## CdAl2GeAs4 (I-42m), temperature: 300
ML-r²SCAN results
κ_L (avg., isotopically pure, 300 K, r2SCAN-BTE): 15.9 W/m·K